# Learned estimates of DFT results for real and hypothetical materials (not first-principles results)

Crystal; Space group; System; Method; Remark; Result
SrZrO3/LaScxLu1−xO3 (x = 0.5), coherently strained to (001)-oriented BiAl0.75Sc0.25O3; -; -; an ML model of a dielectric-dependent hybrid+SOC; this method failed a lab check; valence band lineup (SrZrO3 measured from LaSc0.5Lu0.5O3) -0.87 eV
Ir6SmZr; P4/mmm; (110) surface; ML-r²SCAN; -; surface energy σ 2.28 J/m²
AgGa3P2S2; P-4m2; -; ML-r²SCAN; -; clamped-ion permittivity ε∞ computed with the r2SCAN functional 7.75
MoSi2 on O-terminated diamond(110); -; -; ML-r²SCAN; -; interfacial energy γ -1.75 J/m²
KxNa1−xTaO3 (x = 0.5)/BaxPb1−xTiO3 (x = 0.5), coherently strained to (001)-oriented Ca0.5Pb0.5HfO3; -; -; an ML model of a dielectric-dependent hybrid+SOC; this method failed a lab check; conduction band lineup (Ba0.5Pb0.5TiO3 measured from K0.5Na0.5TaO3) -0.36 eV
CsNbO8V2; P2_1/c; -; ML-r²SCAN; -; estimated energy gap 2.80 eV
C2TaTi; P4/mmm; C vacancy diffusion, path: the easiest; ML-r2SCAN on a learned potential's paths; -; migration energy barrier 4.11 eV
amorphous As14Ge18Te63S5; -; -; ML-r2SCAN+D3; a learned potential made the glass; per-atom formation energy 0.06 eV per atom
Hf3Mn2O15Sr3Ti2; P1; (102) surface; an ML model of the study of adsorption in HSE06+D4 (starting from r2SCAN's structures); -; HSE06+D4 adsorption energy of hydrogen -0.15 eV
Co3NPd; Pm-3m; (210) surface; ML-r²SCAN; -; surface energy σ 2.07 J/m²
Cd2MnO6Sn; R3; temp. 300 K; ML-r2SCAN+U; -; lattice thermal conductivity without isotope scattering 6.4 W/m·K
bilayer VTe2; -; -; ML-r2SCAN+rVV10; this method failed a lab check; work of adhesion (Wad) 0.361 J/m²
Na7Cu2N3; R-3m; -; ML-r²SCAN; -; conduction-band effective mass 0.35 m₀
LiGdSn2N4; Pc; -; ML-r²SCAN; -; compression modulus 109 GPa
Cs2NbF5; P4/mmm; -; ML-r²SCAN; -; estimated energy gap 1.11 eV
LiZn4P3; R-3m; Ca on Li's site; ML-HSE06; further charges may be stable; charge-state transition level (+/0) referenced to the VBM 1.28 eV